Machine-learning estimates, not calculations

At the ML-estimated r2SCAN+rVV10 level, the LiGaO2(010) (β-NaFeO2 type)–Ag(001) interface (remark: this method failed a lab check: a work of adhesion's change between two substrates) shows a work of interfacial separation per unit area of 0.89 J/m2.
At the ML-estimated r2SCAN+rVV10 level, the Ni3Ge(111)/CrB(010) interface shows an interface separation energy of 4.36 J/m2.
At the ML-estimated r2SCAN+rVV10 level, the ZnGa2O4(100)/Ba2MgWO6(100) interface shows an interface separation energy of 1.84 J/m2.
At the ML-estimated r2SCAN+rVV10 level, the Ni3Si(100)/Ba2ZrO4(001) interface (remark: this method failed a lab check: work of separation) shows an interface separation energy of 1.28 J/m2.
According to ML-estimated r2SCAN+rVV10, the V3Ge(110)/Ru(10-11) interface has an interface separation energy of 5.82 J/m2.
According to ML-estimated r2SCAN+rVV10, the CaAg(001)/Mg(10-10) interface has an interface separation energy of 1.36 J/m2.
At the ML-estimated r2SCAN+rVV10 level, the Tc(10-10)/Pt(111) interface shows an interface separation energy of 5.08 J/m2.
At the ML-estimated r2SCAN+rVV10 level, the RuAs2(101)/cubic GeTe(100) interface shows an interface separation energy of 1.66 J/m2.